Machine-learning estimates, not calculations

- film of Ni$_3$Si(100) on ZnGa$_2$Se$_4$(100): surrogate r²SCAN+rVV10 (remark: this method failed a lab check: work of separation) work of separation 2 J/m²
- Hf(0001)/CoSi$_2$(111) (fluorite structure) interface: surrogate r²SCAN+rVV10 (remark: this method has passed no lab check, and failed one on pairs that react) work of separation 4.18 J/m²
- film of Pd$_3$B(010) on Mo$_5$Ge$_3$(101): surrogate r²SCAN+rVV10 work of separation 3.52 J/m²
- I-42d CdSnAs2(100) on I4/mmm Ba2ZnN2(001): surrogate r²SCAN+rVV10 work of separation 0.89 J/m²
- film of AlTi$_4$N$_3$(0001) on CaMg$_2$Sb$_2$(10$\bar{1}$1): surrogate r²SCAN+rVV10 (remark: this method failed a lab check: work of separation) work of separation 2.01 J/m²
- film of LaPd$_3$(111) on SrS(100): surrogate r²SCAN+rVV10 (remark: this method failed a lab check: work of separation) work of separation 0.94 J/m²
- P-31m Ta2N(10-10) on P4/mbm Hf3Si2(110): surrogate r²SCAN+rVV10 work of separation 4.2 J/m²
- P21/c LaTaO4(001) on R-3m NaLuS2(10-14): surrogate r²SCAN+rVV10 work of separation 1.03 J/m²
- film of BaMoO$_3$(100) on Nb$_2$GaC(0001): surrogate r²SCAN+rVV10 work of separation 3.7 J/m²
- Cmcm BaPdS2(110) on R-3m YOF(0001): surrogate r²SCAN+rVV10 work of separation 0.31 J/m²
- film of Ir$_2$P(110) on Co$_2$FeGa(100): surrogate r²SCAN+rVV10 work of separation 4.28 J/m²
- film of Ti$_8$C$_5$(01$\bar{1}$2) on AlTi$_4$N$_3$(0001): surrogate r²SCAN+rVV10 work of separation 3.91 J/m²
- film of CoGa(110) on GaGeTe(0001): surrogate r²SCAN+rVV10 (remark: this method failed a lab check: work of separation) work of separation 0.47 J/m²
- film of CoPt(001) on Tc(0001): surrogate r²SCAN+rVV10 work of separation 4.91 J/m²
- film of TmIn$_3$(110) on MgAu(110): surrogate r²SCAN+rVV10 work of separation 1.78 J/m²
- Cu(111)/NaTaO$_3$(120) (orthorhombic perovskite structure) interface: surrogate r²SCAN+rVV10 (remark: this method failed a lab check: a work of adhesion's change between two substrates) work of separation 0.74 J/m²
- film of Ti$_2$GaN(0001) on Ca$_2$Pt$_3$O$_8$(0001): surrogate r²SCAN+rVV10 (remark: this method failed a lab check: work of separation) work of separation 7.85 J/m²
- film of TmAu(110) on LiZnN(110): surrogate r²SCAN+rVV10 (remark: this method failed a lab check: work of separation) work of separation 2.66 J/m²
- Pm-3m TbHg(111) on Fm-3m PtIn2(111): surrogate r²SCAN+rVV10 work of separation 2.15 J/m²
- I4/mmm Rb2CaH4(001) on F-43m GaSb(100): surrogate r²SCAN+rVV10 work of separation 0.56 J/m²
- film of NdCd(100) on MgAu(111): surrogate r²SCAN+rVV10 work of separation 2.57 J/m²
- film of Co$_2$FeAl(100) on cubic PbTiO$_3$(110): surrogate r²SCAN+rVV10 (remark: this method failed a lab check: work of separation) work of separation 1.96 J/m²
- film of hexagonal YSi$_2$(11$\bar{2}$0) on HoHg(111): surrogate r²SCAN+rVV10 work of separation 1.99 J/m²
- film of YRh$_2$(110) on Cs$_2$TeCl$_6$(110): surrogate r²SCAN+rVV10 (remark: this method failed a lab check: work of separation) work of separation 1.79 J/m²